Machine-learning estimates, not calculations

P63/mmc Ru(0001) on Pm-3m Ti3InN(100) / ML-predicted r²SCAN+rVV10 / work of separation: 4.5 J/m^2
Pnma Ni2Si(101) on P6/mmm ZrB2(11-20) / ML-predicted r²SCAN+rVV10 / work of separation: 4.4 J/m^2
film of Ru(10-11) on CuInS2(103) / ML-predicted r²SCAN+rVV10 (remark: this method failed a lab check: work of separation) / work of separation: 3.1 J/m^2
Pm-3n Nb3Ge(110) on P21/m Zn3Mo2O9(001) / ML-predicted r²SCAN+rVV10 (remark: this method failed a lab check: work of separation) / work of separation: 2.4 J/m^2
film of TiAl(001) on BaNb4O6(001) / ML-predicted r²SCAN+rVV10 / work of separation: 2.8 J/m^2
film of Nb2Se3(10-1) on HfGeO4(001) / ML-predicted r²SCAN+rVV10 (remark: this method failed a lab check: work of separation) / work of separation: 0.6 J/m^2
film of TmTl(100) on ScSb(100) / ML-predicted r²SCAN+rVV10 / work of separation: 1.7 J/m^2
Sr(111)/CaWO4(001) interface / ML-predicted r²SCAN+rVV10 (remark: this method failed a lab check: a work of adhesion's change between two substrates) / work of separation: 1.1 J/m^2
film of bcc W(110) on MgAg(100) / ML-predicted r²SCAN+rVV10 / work of separation: 2.8 J/m^2
film of K2Te(111) on ZnO(11-20) / ML-predicted r²SCAN+rVV10 / work of separation: 0.5 J/m^2
film of cubic La(100) on TlCl(100) / ML-predicted r²SCAN+rVV10 (remark: this method failed a lab check: work of separation) / work of separation: 0.5 J/m^2
film of CuTe(001) on TiN(100) / ML-predicted r²SCAN+rVV10 / work of separation: 0.7 J/m^2
Mg(0001) on KCl(001) (rock salt structure) / ML-predicted r²SCAN+rVV10 (remark: this method failed a lab check: a work of adhesion's change between two substrates) / work of separation: 0.2 J/m^2
film of Be(0001) on Gd2BiO2(001) / ML-predicted r²SCAN+rVV10 / work of separation: 2.4 J/m^2
film of PtIn2(110) on Ti3AlC2(0001) / ML-predicted r²SCAN+rVV10 / work of separation: 3.2 J/m^2
film of TaC(100) on SiC(100) (F-43m) / ML-predicted r²SCAN+rVV10 (remark: this method failed a lab check: work of separation) / work of separation: 3.5 J/m^2
Pnma SrV2O6(100) on P-3m1 SrMg2N2(0001) / ML-predicted r²SCAN+rVV10 / work of separation: 0.6 J/m^2
Pm-3m NdHg(100) on I-42m Cu2CdSnS4(001) / ML-predicted r²SCAN+rVV10 (remark: this method failed a lab check: work of separation) / work of separation: 3.1 J/m^2
RuAl(110) on Li2O(110) (antifluorite structure) / ML-predicted r²SCAN+rVV10 (remark: this method failed a lab check: a work of adhesion's change between two substrates) / work of separation: 1.4 J/m^2
film of Ti2GaN(0001) on ZrB2(10-11) / ML-predicted r²SCAN+rVV10 / work of separation: 4.2 J/m^2
CuZn(110)/KBr(110) interface / ML-predicted r²SCAN+rVV10 (remark: this method failed a lab check: a work of adhesion's change between two substrates) / work of separation: 0.4 J/m^2
P63/mmc VP(10-10) on Fm-3m GeTe(111) / ML-predicted r²SCAN+rVV10 (remark: this method failed a lab check: work of separation) / work of separation: 0.8 J/m^2
film of Cr5B3(112) on Cu3PSe4(010) / ML-predicted r²SCAN+rVV10 (remark: this method failed a lab check: work of separation) / work of separation: 3 J/m^2
P4/mmm TiAl(110) on Fd-3m LaPt2(111) / ML-predicted r²SCAN+rVV10 / work of separation: 2.8 J/m^2